Surrogate-model predictions

At the ML-predicted r2SCAN+rVV10 level, F-43m TiNiSn(100) deposited on I41/amd BaCu2O2(001) shows a work of separation of 2.1 J m⁻².